We used a machine-learned model to estimate what the named method would give for every value below; these are not calculations or measurements. Some random noise has been added.

Our ML-r2SCAN estimate of the relaxed separation work for TiSi2(001) (C49 structure) covered first with an amount of P equivalent to 2/3 ML and then with Ag(111) (remark: not checked against measurements) is 0.9 J/m².
Note on the NiAl(110)/rhenium diboride-type ReB2(11-20) boundary decorated with O at a coverage of 0.83 ML (remark: this method has passed no lab check, and failed one on pairs that react): relaxed separation energy per unit area with ML-r2SCAN+rVV10 is 1.8 J/m².
Entry for the nearest-neighbour pair of Fe at an interstitial site and one C atom in an interstitial position in cuprite Cu2O: ML-HSE06 binding energy (neutral pair relative to its separate neutral parts, positive if bound) = 2.6 eV.
With exchange and correlation described by ML-HSE06, the pair binding strength (energy by which the neutral pair lies below its separate neutral constituents) for one Na atom in place of a host Ge atom and an interstitial Pd atom side by side in Ge (Fd-3m) is 2.6 eV.
Result for substitutional Ge at the plane of contact between ScAg and Si(110) (remark: an idealized interface), ML-r2SCAN level, minimum segregation energy (interface minus semiconductor interior, at the most favourable site): 0.1 eV.
Property: segregation energy (dopant energy at the best interface site minus that inside the semiconductor); system: O at an interstitial site at the interface of WGe2 (MoSi2 type) on Si(111) (remark: an idealized interface); ML-r2SCAN value: 0.2 eV.
For PdCoO2(01-12) (delafossite structure) covered first with F at 11.6 atoms per nm² and then with Au(111) (remark: not checked against measurements), we find the ML-r2SCAN work of separation to be about 1.4 J/m².
Entry for the interface between Sn(100) and C49-type TiSi2(001) containing 7.4 atoms/nm² of Si (remark: not checked against measurements): ML-r2SCAN relaxed separation energy per unit area = 0.7 J/m2.
In the case of Ta(110) deposited over a sheet density of 5.9e14 F atoms per cm² on TiAl-ended antiperovskite-type Ti3AlN(001) (remark: not checked against measurements), the relaxed work of adhesion from ML-r2SCAN is 1.7 J/m².
The binding energy (separated minus paired, all defects neutral) for the W_i defect with Cl at a site normally held by N as its nearest neighbour in BN (F-43m), according to ML-HSE06, is about 1.3 eV.
As for the RuAl(110)/VC(110) (rock salt structure) interface with 0.17 ML of Cl (remark: not checked against measurements), the relaxed separation energy per unit area with ML-r2SCAN comes out at about 1.6 J/m2.
In the case of the Pd(111)/C-ended WC(0001) (tungsten carbide structure) junction incorporating S at an areal density of 11.4 nm^-2 (remark: this method has passed no lab check, and failed one on pairs that react), the relaxed work of separation (cost per unit area of detaching the film, with the impurity on the more favourable face) from ML-r2SCAN+rVV10 is 1.43 J/m².
